Al0.9375Ga0.0625As/Zn0.875Cd0.125S0.625Te0.375 on GaAs(001)
functional: ML-HSE06+SOC
remark: this method failed a lab check
hole barrier from the first layer into the second: 0.0 eV

Ni2TiO4 in Pnma, migration of the Ni interstitial, ion charge: 2, path: the easiest
functional: ML-HSE06 on a learned potential's paths
migration barrier: 1.0 eV

Si (111) with a Pd overlayer
functional: ML-r2SCAN
interface energy: -4.2 J/m²

Y2PbGeTe4 in Cmmm
functional: ML-r2SCAN+rVV10
bulk modulus: 50 GPa

Be3Ag12GePd4Au15 in P4/mmm
functional: ML-r2SCAN
estimated band gap: 0.0 eV

BaBeH4(001) surface in Cmcm, from the bulk band edges
functional: ML-HSE06
ionization potential: 5.4 eV

AlGeSbO6 in Pmn2_1, H in an interstitial position
functional: an ML model of the study of a defect (r2SCAN, against HSE06's band edges)
remark: further charges may be stable
defect's formation energy in mid-gap, under the growth that favours it: 0.1 eV

junction between LaGa0.75Sc0.25O3 and KAsO3, (001) orientation, at the in-plane lattice constant of AgSbO3
functional: an ML model of a dielectric-dependent hybrid+SOC
remark: this method failed a lab check
hole barrier from the first layer into the second: 0.2 eV

Al4SiO4 in Cmc2_1, neutral Al vacancy, Al-rich
functional: ML-r2SCAN
formation energy: 4.2 eV

Ga2Mo3O12(010) surface in Pbcn, from the bulk band edges
functional: ML-r2SCAN
ionization potential: 10.3 eV

junction between Hg0.1875Zn0.8125S0.125Te0.875 and AlAs0.0625Sb0.9375, (110) orientation, at the in-plane lattice constant of GaSb
functional: ML-HSE06+SOC
remark: this method failed a lab check
hole barrier from the first layer into the second: -0.3 eV

Tl (0001) deposited on BaO (110)
functional: ML-r2SCAN+rVV10 with HSE06 band edges
electron barrier: 0.7 eV

W in Im-3m, dilute Zr solute
functional: ML-r2SCAN
heat of solution from its element: 0.1 eV

Ba3Y6RuO6 in P-4m2
functional: ML-PBEsol
bulk modulus: 58 GPa

amorphous Ti79Ta16Sc5 oxide
functional: ML-r2SCAN
remark: a learned potential made the glass
static dielectric constant: 29

GdSc2AlZnS7 in P6_3
functional: ML-r2SCAN
mean lattice thermal conductivity with one isotope of each element at 300 K by the Boltzmann equation in r2SCAN: 2.0 W/(m K)

Ag9ZrAs2S12 in Amm2
functional: ML-r2SCAN
bulk modulus: 50 GPa

amorphous 50SiO2·30MgO·20SrO
functional: an ML model of a learned potential
density: 3.0 g/cm³

Ga2C4As2N2H16Se7(010) surface in C2/c
functional: ML-r2SCAN
surface energy: 0.1 J/m²

Be11Si7Te22N2 in P21
functional: ML-r2SCAN
bulk modulus: 40 GPa

PdTe2/monolayer GaS junction
functional: ML-r2SCAN+rVV10 with HSE06 band edges
remark: this method failed a lab check
electron barrier: 1.1 eV

Si0.1875Ge0.6875Sn0.125/CdS on Al0.1875Ga0.8125As(001)
functional: ML-HSE06+SOC
remark: this method failed a lab check
hole barrier from the first layer into the second: 1.9 eV

CaPaBi2 in R-3m
functional: ML-r2SCAN
bulk modulus: 50 GPa

bilayer TaTe4Cl
functional: ML-r2SCAN+rVV10
remark: this method failed a lab check
work of separation: 0.31 J/m²

junction between Ge and Al0.5Ga0.5P0.625Sb0.375, (110) orientation, at the in-plane lattice constant of GaAs
functional: ML-HSE06+SOC
remark: this method failed a lab check
hole barrier from the first layer into the second: 0.6 eV

NiRhSn4 in I422, (100) surface
functional: ML-r2SCAN
surface energy: 0.7 J/m²

Cr3Rh in Pm-3n
functional: ML-r2SCAN
remark: without LO-TO splitting
highest zone-center phonon frequency: 282 cm⁻¹

a-Sn36S64
functional: ML-r2SCAN+rVV10
remark: a learned potential made the glass
Young's modulus: 30 GPa

SrClF in Cm
functional: ML-HSE06
estimated band gap: 7.2 eV

La12Cu9Pt2Rh9 in Cmmm
functional: ML-r2SCAN
estimated band gap: 0.0 eV

Ge(SeO3)2 in P2_1/c, Cl atom occupying an O lattice site
functional: ML-HSE06
remark: further charges may be stable
transition level above valence band (+1/0): 2.9 eV

CuZr6N4 in Cmcm
functional: ML-PBEsol
resistivity at 300 K: 59 μΩ cm